Task: estimate the ML-r²SCAN result for Sc3RhGa2AlLa2 (space group Amm2).
Answer: predicted fundamental gap including spin–orbit effects 0.00 eV

Q: What does ML-r²SCAN give for La5Ga4Zr (space group P4/mmm, no. 123)?
A: The average interband ε₂ between 800 and 2500 nm is 45.0.